Estimated by a model fitted to DFT

Task: estimate the surrogate r²SCAN+rVV10 result for P4/nmm ZrSiS(001) on Pm-3m Sr3SnO(110).
Answer: separation work 0.87 J/m²

Task: estimate the surrogate r²SCAN+rVV10 result for tetragonal AgYTe2 (001) with an orthorhombic zirconium monogermanide (010) overlayer (remark: this method failed a lab check: work of separation).
Answer: separation work 0.95 J/m²

Q: What does surrogate r²SCAN+rVV10 give for Co(0001) on LaInO3(100) (orthorhombic perovskite structure) (remark: this method failed a lab check: a work of adhesion's change between two substrates)?
A: The ideal work of separation (W_sep) is 1.85 J/m².

Task: estimate the surrogate r²SCAN+rVV10 result for trigonal germanium dioxide (10-10) with a cubic boron nitride (110) overlayer.
Answer: separation work 1.73 J/m²